Estimates for ideal, clean interfaces

estimated r2SCAN+rVV10 run on Pm3̄n Mo₃Si (100) grown on R3̄m Bi₂Se₃ (0001) (remark: this method failed a lab check: work of separation) finished: work of separation = 2.3 J/m²